Estimates for ideal, clean interfaces

Crystal & Method & Remark & Interfacial work of separation [J/m²] \\
\hline
cubic Yb(111) on hexagonal MoS$_{2}$(0001) & surrogate r²SCAN+rVV10 & this method failed a lab check: work of separation & 1.36 \\
cubic YB$_{12}$(110) on cubic HfW$_{2}$(100) & surrogate r²SCAN+rVV10 & - & 5.23 \\
tetragonal Ti$_{3}$Ge(101) on tetragonal Pd$_{4}$Se(100) & surrogate r²SCAN+rVV10 & - & 4.62 \\
Tl(0001) on LaOCl(001) (matlockite structure) & surrogate r²SCAN+rVV10 & this method failed a lab check: a work of adhesion's change between two substrates & 0.34 \\
hexagonal Zn(0001) on A15 Nb$_{3}$Au(110) & surrogate r²SCAN+rVV10 & - & 3.41 \\
tetragonal MoSi$_{2}$(110) on cubic ZnSe(111)A & surrogate r²SCAN+rVV10 & this method failed a lab check: work of separation & 1.09 \\
fcc Co(111) on NaTl-type LiGa(111) & surrogate r²SCAN+rVV10 & - & 2.5 \\
cubic DyH$_{2}$(111) on cubic ZnS(111)A & surrogate r²SCAN+rVV10 & this method failed a lab check: work of separation & 1.27 \\
δ-Ni$_{2}$Si(001) on fcc Pb(100) & surrogate r²SCAN+rVV10 & - & 1.94 \\
tetragonal InBi(001) on tetragonal Ta$_{4}$N$_{5}$(100) & surrogate r²SCAN+rVV10 & - & 1.31 \\
F-43m BeTe(110) on F-43m CuBr(110) & surrogate r²SCAN+rVV10 & - & 0.8 \\
rhombohedral HgIn(10-14) on monoclinic Ni$_{3}$Sn$_{4}$(20-1) & surrogate r²SCAN+rVV10 & - & 1.82 \\
P213 RhSi(110) on P-62m TaN(10-10) & surrogate r²SCAN+rVV10 & - & 3.27 \\
hexagonal Mg(0001) on cubic Cu$_{3}$Au(100) & surrogate r²SCAN+rVV10 & - & 2.56 \\
tetragonal Sn(110) on trigonal Ta$_{2}$C(0001) & surrogate r²SCAN+rVV10 & - & 3.28 \\
L12 ThRh$_{3}$(110) on β′-TaRu(111) & surrogate r²SCAN+rVV10 & - & 5.95 \\